# Surrogate-model predictions for real and hypothetical materials (not calculations)

Calculations on FrZn2InF8 (C2/m) with ML-DFT (r2SCAN) yield a valence-band hole effective mass of 5.1 mₑ.
With ML-r²SCAN+U, we obtain for caesium tetrafluoroaluminate (CsAlF4) (#57) a valence-band hole effective mass of 9.9 mₑ.
With ML-r²SCAN+rVV10, we obtain for H3S2N6O (#2) a valence-band hole effective mass of 7.0 mₑ.
With ML-DFT (r2SCAN), we obtain for SrSnS2O8 (#147) a valence-band hole effective mass of 3.5 mₑ.
Calculations on KScGe2O6 (#15) with ML-DFT (r2SCAN) yield a valence-band hole effective mass of 4.4 mₑ.
Calculations on RbBaCuCl4 (P21/m) with ML-r²SCAN+rVV10 yield a valence-band hole effective mass of 5.0 mₑ.
With ML-DFT (r2SCAN), we obtain for SrCaTe2O8 (I-4m2) a valence-band hole effective mass of 4.5 mₑ.
With ML-DFT (r2SCAN), we obtain for CuZnO(AsO4) (Pnnm) a valence-band hole effective mass of 2.80 mₑ.
Calculations on arsenic dioxide (AsO2) (#52) with ML-DFT (r2SCAN) yield a valence-band hole effective mass of 2.74 mₑ.
Calculations on Na2OF2 (#141) with ML-DFT (r2SCAN) yield a valence-band hole effective mass of 11.9 mₑ.
With ML-DFT (r2SCAN), we obtain for KCu2VTe4 (Ama2) a valence-band hole effective mass of 0.76 mₑ.
Calculations on MnHCO3 (#14) with ML-r²SCAN+U yield a valence-band hole effective mass of 11.5 mₑ.
Calculations on GaMg2NaS4 (#121) with ML-DFT (r2SCAN) yield a valence-band hole effective mass of 1.83 mₑ.
Calculations on KCN4HO5 (#9) with ML-DFT (r2SCAN) yield a valence-band hole effective mass of 15.7 mₑ.
With ML-r²SCAN+rVV10, we obtain for CaSiSe3 (#1) a valence-band hole effective mass of 1.61 mₑ.
With ML-r²SCAN+U, we obtain for W3Sr2BaCl12F6 (#12) a valence-band hole effective mass of 12.2 mₑ.
Calculations on WFeK2I4Cl5 (#1) with ML-r²SCAN+U yield a valence-band hole effective mass of 3.8 mₑ.
With ML-DFT (r2SCAN), we obtain for Rh2In9Sc3Cs6F32 (#2) a valence-band hole effective mass of 7.5 mₑ.
With ML-DFT (r2SCAN), we obtain for AgZn3InS5 (P1) a valence-band hole effective mass of 1.17 mₑ.
With ML-r²SCAN+rVV10, we obtain for MoCu2H8S4O11 (#14) a valence-band hole effective mass of 11.4 mₑ.
Calculations on Pb2Cr2O3(TaO3)4 (C2/c) with ML-DFT (r2SCAN) yield a valence-band hole effective mass of 8.1 mₑ.
Calculations on AgSrP (#11) with ML-DFT (r2SCAN) yield a valence-band hole effective mass of 0.226 mₑ.
With ML-DFT (r2SCAN), we obtain for OsSr3NaO6 (#167) a valence-band hole effective mass of 7.1 mₑ.
With ML-r²SCAN+rVV10, we obtain for BiHF5 (#147) a valence-band hole effective mass of 8.0 mₑ.
Calculations on barium calcium carbonate (BaCa(CO3)2) (#115) with ML-DFT (r2SCAN) yield a valence-band hole effective mass of 2.76 mₑ.
With ML-DFT (r2SCAN), we obtain for SnCu2TeS2 (#44) a valence-band hole effective mass of 0.60 mₑ.
With ML-DFT (r2SCAN), we obtain for HfCrLiS4 (#74) a valence-band hole effective mass of 1.33 mₑ.
With ML-DFT (r2SCAN), we obtain for thulium aluminium garnet (Tm3Al5O12) (#6) a valence-band hole effective mass of 4.9 mₑ.
With ML-r²SCAN+U, we obtain for Pb2V6MnSr3O24 (#35) a valence-band hole effective mass of 7.9 mₑ.
With ML-DFT (r2SCAN), we obtain for Ta3Al7O18 (#12) a valence-band hole effective mass of 5.3 mₑ.
With ML-DFT (r2SCAN), we obtain for TiKHCl6 (#1) a valence-band hole effective mass of 6.2 mₑ.
With ML-DFT (r2SCAN), we obtain for RhPO (#61) a valence-band hole effective mass of 0.69 mₑ.